# Values estimated by a neural network for materials that may not exist (not simulated directly)

With ML-r²SCAN, we obtain for Cu2 F8 Zr1 (No. 12) (remark: without LO-TO splitting) an ω_max(Γ) of 614 cm-1. With ML-HSE, we obtain for As2 Ca1 S4(130) (No. 43) (from the bulk band edges) a valence band maximum below the vacuum level of 6.04 eV. With ML-r²SCAN and r²SCAN+rVV10, we obtain for C16H14N4OS (P-1) a static dielectric constant ε_0 of 4.10. Calculations on Sc2B2Te (R-3m) with ML-r²SCAN yield a bulk elastic modulus of 121 GPa. Calculations on Br8 K6 Ra1(331) (No. 225) with ML-r²SCAN+rVV10 yield a specific surface energy of 0.26 J m-2. Calculations on Br3 La2 N1 (No. 2) (calculated at 300 K) with ML-r²SCAN+rVV10 yield a phonon thermal conductivity of the isotopically pure crystal of 1.04 W m-1 K-1. Calculations on amorphous Ta0.42Ti0.4Al0.18Ox with ML-r²SCAN+rVV10 (remark: a learned potential made the glass) yield a Young's modulus (Y) of 105 GPa. Calculations on Hg8 Ir8 O27 (No. 115) with ML-r²SCAN (remark: without LO-TO splitting) yield an ω_max(Γ) of 726 cm-1. With an ML model of a dielectric-dependent hybrid + spin-orbit coupling, we obtain for the β-Al1.25In0.25Ga0.5O3/β-Ga1.75In0.25O3 heterojunction (substrate: β-Al0.75Ga1.25O3(001)) (remark: this method failed a lab check) a barrier height for electrons going from β-Al1.25In0.25Ga0.5O3 to β-In0.25Ga1.75O3 of -0.85 eV. Calculations on KCl(001) with a TiAl(101) overlayer with ML-r²SCAN+rVV10 with HSE06 band edges yield an n-type barrier height of 1.90 eV. Calculations on La3Y2Fe16Co3 (R-3m) with ML-r²SCAN yield a bulk elastic modulus of 102 GPa. Calculations on Ge1 Mn1 Ni1 Ta1(111) (No. 47) with ML-r²SCAN yield a specific surface energy of 1.81 J m-2. With ML-HSE06 + spin-orbit coupling, we obtain for the Ga0.375Al0.625Sb/AlSb0.25As0.75 heterojunction (substrate: InP(001)) (remark: this method failed a lab check) a barrier height for holes going from Al0.625Ga0.375Sb to AlAs0.75Sb0.25 of 0.81 eV. With ML-r²SCAN, we obtain for Ir2 Mo1 Os2 (No. 166) a heat of formation of -0.07 eV per atom. Calculations on amorphous Si0.64Al0.27Ta0.09Ox with ML-r²SCAN (remark: a learned potential made the glass) yield an E_form of -2.95 eV per atom. Calculations on PbF2(110) with an In(101) overlayer with ML-r²SCAN+rVV10 with HSE06 band edges yield an n-type barrier height of 1.96 eV. With ML-r²SCAN, we obtain for a neutral S vacancy defect (Vac_S) in Ag1 Ba1 F1 S1 (No. 129) (in the sulfur-rich limit) an E_f of 2.52 eV. Calculations on a S antisite on the Al site (S_Al) in Al5 As3 La4 S24 Sc2 (No. 82) with ML-DD-RSH-CAM (remark: further charges may be stable) yield a charge-state transition level (-/0) referenced to the VBM of 1.42 eV. With ML-r²SCAN, we obtain for Ba8 Ga2 Ge1 (No. 12) a ρ(300 K) of 204 μΩ-cm. Calculations on Al1 B1 Be1 Li9 S10 (No. 20) with ML-r²SCAN yield an optical dielectric constant calculated with r2SCAN of 4.27. Calculations on a Te antisite on the Zn site (Te_Zn) in ordered Mg0.25Zn0.75Te (No. 43) with ML-r²SCAN+rVV10 with HSE06 band edges (remark: further charges may be stable) yield a charge-state transition level (-/0) referenced to the VBM of 1.47 eV. Calculations on amorphous Sn57Sb27Zn16 oxide with ML-r²SCAN+rVV10 (remark: a learned potential made the glass) yield an E_form of -1.67 eV per atom. With ML-r²SCAN+rVV10, we obtain for bilayer tantalum (remark: this method failed a lab check) an interfacial work of separation of 0.399 J m-2. Calculations on a neutral N vacancy defect (Vac_N) in Li1 Mo7 N8 (No. 47) (in the nitrogen-rich limit) with ML-r²SCAN yield an E_f of 1.10 eV.